{"formula": "W(100)/ML SnS", "xc": "ML-r²SCAN+rVV10", "unrelaxed work of separation [J/m²]": 4.72}
{"formula": "TlZn8Ag3Se4", "sg": "Amm2, No. 38", "xc": "ML-r²SCAN", "estimated band gap [eV]": 0.00}
{"formula": "Sc3Y2Ge4N3", "sg": "P6_3mc, No. 186", "xc": "ML-GGA-PBEsol", "estimated band gap [eV]": 0.00}
{"formula": "Sr2Rh3Ge3(116) slab", "sg": "Immm, No. 71", "xc": "ML-r²SCAN", "work function [eV]": 3.54}
{"formula": "Na3CeSc2S6", "sg": "C2/m, No. 12", "xc": "ML-r²SCAN+rVV10", "remark": "without LO-TO splitting", "highest zone-center phonon [cm-1]": 328}
{"formula": "Ag3AuLa6", "sg": "R-3m, No. 166", "xc": "ML-r²SCAN", "shear modulus [GPa]": 13.5}
{"formula": "BaSi4O9", "sg": "P321, No. 150", "case": "neutral V_Ba, in the barium-rich limit", "xc": "ML-r²SCAN", "formation energy [eV]": 11.71}
{"formula": "CaMo2O4", "sg": "Fd-3m, No. 227", "xc": "ML-r²SCAN+U", "formation energy [eV/atom]": -2.33}
{"formula": "Re3Pb on amorphous HfSiO4 with 7 O/nm² between them", "xc": "ML-r²SCAN", "remark": "a learned potential made the glass", "unrelaxed work of separation [J/m²]": 1.11}
{"formula": "La4GaSiN", "sg": "Cmcm, No. 63", "xc": "ML-r²SCAN, quasi-harmonic to first order", "mean linear thermal expansion at 300 K by r2SCAN [10⁻⁶/K]": 10.6}
{"formula": "Ta3Al3B4", "sg": "P4/mbm", "xc": "ML-GGA-PBEsol", "resistivity at 300 K [μΩ cm]": 27.6}
{"formula": "amorphous W63Hf8Ni21Mo8", "xc": "ML-r²SCAN", "remark": "a learned potential made the glass", "density [g/cm³]": 16.04}
{"formula": "ScTeS", "sg": "Pnma", "xc": "ML-r²SCAN+rVV10", "remark": "without LO-TO splitting", "highest zone-center phonon [cm-1]": 312}
{"formula": "Cs2Th2Se5", "sg": "Cmce", "case": "(100) surface", "xc": "ML-r²SCAN+rVV10", "ionization potential [eV]": 2.52}
{"formula": "β-AlIn0.5Ga0.5O3–β-Al1.5In0.5O3 heterointerface, (001) orientation, at the in-plane lattice constant of β-LuScO3", "xc": "an ML model of a dielectric-dependent hybrid with spin–orbit coupling", "remark": "this method failed a lab check", "electron barrier from the first layer into the second [eV]": 0.72}
{"formula": "Sr3ZnSe4", "sg": "Pmm2", "case": "at 300 K", "xc": "ML-r²SCAN+rVV10", "isotopically pure lattice thermal conductivity [W/(m K)]": 2.53}
{"formula": "SbC2P2H5F6", "sg": "P2_1/c, No. 14", "xc": "ML-r²SCAN+rVV10", "shear modulus [GPa]": 6.6}
{"formula": "Sr4SnTe5(001) slab", "sg": "I4/mmm, No. 139", "xc": "ML-r²SCAN+rVV10", "ionization potential [eV]": 4.39}
{"formula": "Pa4NpO10", "sg": "R-3m, No. 166", "xc": "ML-r²SCAN", "remark": "without LO-TO splitting", "highest zone-center phonon [cm-1]": 565}
{"formula": "In0.4375Ga0.5625As/Al0.9375Ga0.0625P on In0.3125Ga0.6875P(001)", "xc": "ML-HSE06 with spin–orbit coupling", "remark": "this method failed a lab check", "electron barrier from the first layer into the second [eV]": 0.00}
{"formula": "BaTiO3–Ba0.5Pb0.5Hf0.5Ti0.5O3 heterointerface, (001) orientation, at the in-plane lattice constant of SrTiO3", "xc": "an ML model of a dielectric-dependent hybrid with spin–orbit coupling", "remark": "this method failed a lab check", "hole barrier from the first layer into the second [eV]": -0.42}
{"formula": "FePaO4", "sg": "I41md", "case": "(100) surface", "xc": "ML-r²SCAN", "ionization potential [eV]": 6.45}
{"formula": "Sc5CS4", "sg": "R3m", "xc": "ML-r²SCAN", "formation energy [eV/atom]": -1.88}
{"formula": "AgNbSe2", "sg": "P6_3mc, No. 186", "xc": "ML-HSE", "estimated band gap [eV]": 0.18}